hexagonal NbScN2 [P63/mmc] by ML-GGA-PBEsol => K_0 282 GPa